{"formula": "PdCu3Zn", "sg": "C2/m, No. 12", "xc": "ML-r2SCAN", "absorption of a small sphere in water (400 to 700 nm) [μm²/μm³]": 25.6}
{"formula": "Zr8F7", "sg": "C2/m", "xc": "ML-r2SCAN", "absorption of a small sphere in water (400 to 700 nm) [μm²/μm³]": 15.5}
{"formula": "Sc6PtAs2", "sg": "P-62m, No. 189", "xc": "ML-r2SCAN", "absorption of a small sphere in water (400 to 700 nm) [μm²/μm³]": 18.6}
{"formula": "La2Ru2Si2B", "sg": "C2/m, No. 12", "xc": "ML-r2SCAN", "absorption of a small sphere in water (400 to 700 nm) [μm²/μm³]": 13.1}
{"formula": "CePd12Zn3", "sg": "P4/mmm", "xc": "ML-r2SCAN", "absorption of a small sphere in water (400 to 700 nm) [μm²/μm³]": 15.0}
{"formula": "PPd2S2N", "sg": "P-62m", "xc": "ML-r2SCAN", "absorption of a small sphere in water (400 to 700 nm) [μm²/μm³]": 15.2}
{"formula": "MgIrGe", "sg": "Pnma, No. 62", "xc": "ML-r2SCAN", "absorption of a small sphere in water (400 to 700 nm) [μm²/μm³]": 16.1}
{"formula": "Ba3CaTe2O9", "sg": "P-3m1, No. 164", "xc": "ML-r2SCAN", "absorption of a small sphere in water (400 to 700 nm) [μm²/μm³]": 8.22}
{"formula": "LiNi4Cu7", "sg": "P4mm, No. 99", "xc": "ML-r2SCAN", "absorption of a small sphere in water (400 to 700 nm) [μm²/μm³]": 19.4}
{"formula": "CaLa2As4Pd10Rh", "sg": "C2/m, No. 12", "xc": "ML-r2SCAN", "absorption of a small sphere in water (400 to 700 nm) [μm²/μm³]": 17.7}
{"formula": "Sc8Si3PTe3", "sg": "R-3m, No. 166", "xc": "ML-r2SCAN+rVV10", "absorption of a small sphere in water (400 to 700 nm) [μm²/μm³]": 15.7}
{"formula": "La6Mg4Ir2Au", "sg": "P-3, No. 147", "xc": "ML-r2SCAN", "absorption of a small sphere in water (400 to 700 nm) [μm²/μm³]": 22.1}
{"formula": "Sr2Zn4AlSn3", "sg": "P-4m2", "xc": "ML-r2SCAN", "absorption of a small sphere in water (400 to 700 nm) [μm²/μm³]": 10.7}
{"formula": "LaYNi", "sg": "P2_1/m, No. 11", "xc": "ML-r2SCAN", "absorption of a small sphere in water (400 to 700 nm) [μm²/μm³]": 17.7}
{"formula": "Gd6Ir5Au", "sg": "Immm, No. 71", "xc": "ML-r2SCAN", "absorption of a small sphere in water (400 to 700 nm) [μm²/μm³]": 19.6}
{"formula": "Ga3Ge8Pt3Au2", "sg": "P-6m2, No. 187", "xc": "ML-r2SCAN", "absorption of a small sphere in water (400 to 700 nm) [μm²/μm³]": 12.6}
{"formula": "TaMnCo2Pt2Al2", "sg": "P-4m2, No. 115", "xc": "ML-r2SCAN", "absorption of a small sphere in water (400 to 700 nm) [μm²/μm³]": 8.60}
{"formula": "Sr8ZnAl2", "sg": "C2/m, No. 12", "xc": "ML-r2SCAN", "absorption of a small sphere in water (400 to 700 nm) [μm²/μm³]": 33.0}
{"formula": "SrAuGe", "sg": "P-6m2, No. 187", "xc": "ML-r2SCAN", "absorption of a small sphere in water (400 to 700 nm) [μm²/μm³]": 30.2}
{"formula": "BaScLi6", "sg": "P-6m2, No. 187", "xc": "ML-r2SCAN", "absorption of a small sphere in water (400 to 700 nm) [μm²/μm³]": 48.3}
{"formula": "Y2Ir3Zn", "sg": "R-3m, No. 166", "xc": "ML-r2SCAN", "absorption of a small sphere in water (400 to 700 nm) [μm²/μm³]": 13.7}
{"formula": "BaCu4", "sg": "I4/mmm, No. 139", "xc": "ML-r2SCAN", "absorption of a small sphere in water (400 to 700 nm) [μm²/μm³]": 24.2}
{"formula": "Eu2SrGeO", "sg": "P4/mmm", "xc": "ML-r2SCAN+rVV10", "absorption of a small sphere in water (400 to 700 nm) [μm²/μm³]": 14.6}
{"formula": "PdAuTi5", "sg": "P4/mmm, No. 123", "xc": "ML-r2SCAN", "absorption of a small sphere in water (400 to 700 nm) [μm²/μm³]": 15.9}
{"formula": "MgNi6Al5", "sg": "C2/m, No. 12", "xc": "ML-r2SCAN", "absorption of a small sphere in water (400 to 700 nm) [μm²/μm³]": 20.5}
{"formula": "La4ZnAg7Sb8", "sg": "I-4m2, No. 119", "xc": "ML-r2SCAN+rVV10", "absorption of a small sphere in water (400 to 700 nm) [μm²/μm³]": 12.4}
{"formula": "MgCo2IrB", "sg": "P4/mmm, No. 123", "xc": "ML-r2SCAN", "absorption of a small sphere in water (400 to 700 nm) [μm²/μm³]": 15.8}
{"formula": "HoMn6Ge6", "sg": "P6/mmm, No. 191", "xc": "ML-r2SCAN", "absorption of a small sphere in water (400 to 700 nm) [μm²/μm³]": 12.1}
{"formula": "Zr3Ga6Fe6IrRh7", "sg": "P-62m", "xc": "ML-r2SCAN", "absorption of a small sphere in water (400 to 700 nm) [μm²/μm³]": 11.5}
{"formula": "SrCo4Ge6", "sg": "I-42m", "xc": "ML-r2SCAN", "absorption of a small sphere in water (400 to 700 nm) [μm²/μm³]": 9.01}
{"formula": "MgIn2Sn", "sg": "P4/mmm, No. 123", "xc": "ML-r2SCAN", "absorption of a small sphere in water (400 to 700 nm) [μm²/μm³]": 4.91}
{"formula": "La2Ru2GaBi", "sg": "C2/m, No. 12", "xc": "ML-r2SCAN", "absorption of a small sphere in water (400 to 700 nm) [μm²/μm³]": 12.7}